Rough figures, taken from calculations and perturbed at random.

Modelling substitutional Tl on Ge or Si sites at the Si0.5Ge0.5/Si(110) interface (0.6×10¹⁴ per cm²) (remark: the alloy is an ordered stand-in) with approximate r²SCAN, one finds that the segregation energy from bulk Si0.5Ge0.5 is 0.1 eV.
This section concerns substitutional As on Ge or Si sites at the Si0.75Ge0.25/Si(001) interface (1.69×10¹⁴ per cm²) (remark: the alloy is an ordered stand-in), whose dopant segregation energy (interface minus Si bulk) in approximate HSE06 is -0.03 eV.
For the O interstitial at the interface between Si0.75Ge0.25 and the Si(110) substrate (1.19×10¹⁴ per cm²) (remark: the alloy is an ordered stand-in), the segregation energy from bulk Si0.75Ge0.25 at the approximate r²SCAN level of theory is about 0.00 eV.
Within approximate r²SCAN, the segregation energy from bulk InP for N substituting for As or P at the In0.5Ga0.5As/InP(001) interface (0.72×10¹⁴ per cm²) comes to 0.01 eV.
